Calculated results with some random noise added

Within approximate HSE06, an In_Ga substitution beside iron at a gallium site in β-Ga2O3 in C2/m is found to have a binding energy (positive if they attract) (between neutral defects) of 0.44 eV. An extra O atom between lattice sites in the first coordination shell of substitutional Si on the Hf site in polar orthorhombic HfO2 was studied in approximate HSE06, where its binding energy (positive if they attract) (between neutral defects) equals 0.48 eV.